Estimates, from a fitted model

ML-estimated bulk modulus [gigapascals]
B7Al2H9C2 [Pna21] | 26.7
KCd | 11.1
Ba0.7Mg0.987Mn0.002Fe0.01C2O6.301 | 69
Rh7SnZn2 | 201
CaCdH16I4O8 | 18.8
SmLiSr3O5 | 93
Ti2N3 | 262
ZrWGa | 163